Predictions of a model fitted to DFT for possibly hypothetical materials:

When Cu₃Ti₂Y (space group P4/mmm) is calculated with ML-GGA-PBEsol, the shear modulus G is 41 GPa.
When ordered VI₀.₅Br₁.₅ (space group C2/m) is calculated with ML-r2SCAN+U+rVV10, the conduction-band effective mass is 3 mₑ.